ML-DFT-r2SCAN gives ScTc2AlP [I4mm] a Young's modulus of 143 GPa.

ML-DFT-r2SCAN predicts that sodium hydride [#194] has a Young's modulus of 39.5 GPa.

ML-DFT-r2SCAN gives HfMgIn2 [P-6m2] a Young's modulus of 107 GPa.

ML-DFT-r2SCAN predicts that Zr2Au3PdCa2 [#156] has a Young's modulus of 85 GPa.

ML-DFT-r2SCAN predicts that Nb2Ge [I4/mmm] has a Young's modulus of 157 GPa.

ML-r2SCAN+U gives RbK2CrO4 [Fmm2] a Young's modulus of 43.6 GPa.

ML-DFT-PBEsol gives HfCuGa2 [R-3m] a Young's modulus of 179 GPa.

ML-r2SCAN+rVV10 gives Hf6OsMo11C48 [Cm] a Young's modulus of 341 GPa.